Properties predicted by machine learning for possibly hypothetical materials.

We ran ML-HSE on cubic Al4 Ge9 La17 N33 in F-43m, No. 216 and found that its predicted bandgap energy is 2.91 eV.

When Pt2Si in contact with Cd2SeTe(110) is calculated with ML-r²SCAN, the interfacial energy is 0.98 J/m2.